Estimates, from a fitted model

Importantly, the ML-estimated band gap energy of BaBNO [P2₁/c] is 4.39 electron volts.

The ML-estimated melting temperature of As₂Se₅ is generally given as 540 kelvin.

WCuFe₆Ca₂O₁₅ has a room-temperature ML-estimated highest zone-center phonon frequency of 863 cm⁻¹.

Recall: the ML-estimated highest Γ-point phonon frequency of CSO₃ is 1632 cm⁻¹.